Properties predicted by machine learning

formula  symmetry  case  theory  E$_{surf}$ [J/m²]
Hf$_{2}$PdSi$_{2}$(20$\bar{1}$)  C2/m  -  ML-r2SCAN  1.88
Sn$_{2}$SbSe(101)  P4/mmm  -  ML-r²SCAN+rVV10  0.46
LaMnVO$_{5}$(10$\bar{2}$)  P$\bar{1}$  -  ML-r²SCAN+U  0.71
Au$_{3}$V$_{2}$O$_{8}$(011)  P$\bar{1}$  -  ML-r²SCAN+U+rVV10  0.52
Ti$_{3}$In$_{3}$C$_{5}$(0001)  P6$_{3}$/mmc  -  ML-PBEsol  0.30
BeSi2Sb2  C2  (20-1) surface  ML-r²SCAN+rVV10  0.95
ZrPtCu(101)  Pnma  -  ML-r2SCAN  1.79
Ba$_{2}$YF$_{7}$(010)  P2$_{1}$/c  -  ML-r²SCAN+rVV10  0.60
CaZnO$_{2}$(012)  Pmmn  -  ML-r2SCAN  0.84
PtCuZr4  P4/mmm  (100) surface  ML-r2SCAN  2.01
Pd$_{2}$Ru$_{5}$Ge(100)  P4/mmm  -  ML-r2SCAN  2.03
Mg$_{2}$Ir$_{5}$B$_{2}$P(201)  P4/mbm  -  ML-r2SCAN  1.76
Ti$_{6}$NiPt$_{5}$(10$\bar{1}$)  C2/m  -  ML-r2SCAN  2.10
Zr$_{6}$BN$_{3}$(11$\bar{2}$3)  R3  -  ML-r2SCAN  2.00
BaCaMgAs$_{2}$(010)  Cmc2$_{1}$  -  ML-r²SCAN+rVV10  0.88
La$_{2}$Ni$_{4}$ZnSb$_{3}$(112)  P$\bar{4}$m2  -  ML-r2SCAN  1.02